# Approximate values from a learned model for known or invented materials (not calculations)

- Li3Al13 [R3c], neutral Li vacancy, Li-rich: ML-DFT (r2SCAN) formation energy 0.71 eV
- CrNb3 [Pm-3m], neutral missing chromium atom, at the Cr-rich extreme: ML-DFT (r2SCAN) formation energy 2.15 eV
- Nb6Ni17Ge4Al3 [Fmm2], neutral Ni vacancy, Ni-rich: ML-DFT (r2SCAN) formation energy 0.65 eV
- LiSnTe2 [R-3m], neutral Li vacancy, Li-rich: ML-DFT (r2SCAN) formation energy 1.84 eV